Surrogate-model predictions for real and hypothetical materials (not simulated directly):

orthorhombic CaZnO₂ (Pna2₁); ML-DFT-r2SCAN; largest shear thickness coupling k2 49.0 %
trigonal KYMo₃O₈ (P3m1); ML-r2SCAN+U and HSE06; largest shear thickness coupling k2 1.0 %
tetragonal Zn₄MgS₅ (I-4m2); ML-DFT-r2SCAN; largest shear thickness coupling k2 1.1 %
Ge2ZrTiO6 (Cm); ML-DFT-r2SCAN; largest shear thickness coupling k2 30.5 %